Estimates, from a fitted model

Columns: ML-estimated fundamental band gap [electron-volts]; ML-estimated rigidity modulus [GPa]; ML-estimated Debye temperature [K]; ML-estimated volume modulus [GPa]
Nd3Te(ClO2)3: 3.6 40 330 92
KHf2BiO6: 3.4 76 400 138
NiO0.98F0.02 [P63mc]: 3.8 90 590 189
NaNd3P2S10 [I41/a]: 2.9 24 290 49.9
RbNbSi3O9: 4.7 44 480 68
TlSbSe6 [P21/c]: 1.4 10 150 19.0
In0.9Al0.1N: 1.3 62 410 137
Ca2In2Se5 [Pbca]: 2.1 18 210 40.3
TmGa3Fe4Te12: 0.30 19 190 37.2
LiNb0.78Ta0.22O3: 3.9 66 510 123
ErAgCr2O8: 1.9 31 330 99
Sr4Ga4SnSe12: 2.3 19 210 36.0
Ba2Sb2Se3O2: 1.7 19 200 35.5
TaTlO3: 2.6 79 340 126
Ba8Hf2P13: 0.8 27 260 47.5
Na2In2SnS6: 2.6 11 200 24.0
K0.5Rb1.5SnI6: 1.4 4.5 99 10.5
Cd6Bi2W2Se4O23: 3.7 25 260 61
Ir0.03W0.97Se2: 1.5 36 230 51
Na3CaMnC3: 1.3 24 360 45.4
Rb2Er2PdBr12: 1.7 6.2 120 12.5
Ga4SnO7: 4.0 34 370 81
Ba5Lu8Mg4O21: 5.1 71 380 128
Ba2ErTaO6: 4.5 90 430 157
K2Cd(GeO3)2: 4.0 29 340 61
CrSbO3: 2.0 70 440 106
Zn0.16Ni0.84O: 3.8 90 570 186
KBiSeO: 1.3 19 190 39.4
Ca2Mg3NbGaO9: 4.3 72 570 130
Ba2Nb0.2Ta0.8O3N: 2.0 58 330 108
NaCd4As1.8P1.2: 0.61 21 210 47.7
CaAgP0.5Sb0.5: 0.61 36 270 63